Output of a DFT surrogate for possibly hypothetical materials (not calculations):

Al₃Sc(111)/Y₂Si₂O₇(111) interface | ML-r²SCAN+rVV10 (remark: this method failed a lab check) | work of adhesion Wad (at most 2γ_metal) 0.9 J/m^2
Ga(010)/Sr-terminated SrHfO₃(101) interface | ML-r²SCAN+rVV10 (remark: this method failed a lab check) | work of adhesion Wad (at most 2γ_metal) 1.1 J/m^2
Cu₃Au(111)/Ti₂N(111) interface | ML-r²SCAN+rVV10 (remark: this method failed a lab check) | work of adhesion Wad (at most 2γ_metal) 2.7 J/m^2
Pd(111) on Mg2SiO4(100) (olivine structure) | ML-r²SCAN+rVV10 (remark: this method failed a lab check) | work of adhesion Wad (at most 2γ_metal) 1.1 J/m^2
Pt(111)/Mo₅Si₃(101) interface | ML-r²SCAN+rVV10 (remark: this method failed a lab check) | work of adhesion Wad (at most 2γ_metal) 4.3 J/m^2
AgMg(110) on Si-ended Mo5Si3(110) (W5Si3 structure) | ML-r²SCAN+rVV10 (remark: this method failed a lab check) | work of adhesion Wad (at most 2γ_metal) 2.0 J/m^2
Ga(010)/VSi-terminated V₃Si(001) interface | ML-r²SCAN+rVV10 (remark: this method failed a lab check) | work of adhesion Wad (at most 2γ_metal) 2.6 J/m^2
NiAl(110)/WO₃(010) interface | ML-r²SCAN+rVV10 (remark: this method failed a lab check) | work of adhesion Wad (at most 2γ_metal) 0.9 J/m^2